Estimates from a network trained on simulations for materials that may not exist

lead cadmium oxide (PbCd6O8) in Fm-3m, no. 225 by ML-r2SCAN+rVV10 → hole mass 1.30 m_e
La2O3 in Pbcn by ML-r²SCAN → hole mass 3.5 m_e
Al2HfSnO6 in R3 by ML-r2SCAN+U → hole mass 1.74 m_e
MgMn2ZnSe3S in P4/n, carriers: holes by ML-HSE06 with spin-orbit coupling where it matters, averaged at 300 K, over all directions → mean hole mass in HSE06 1.71 mₑ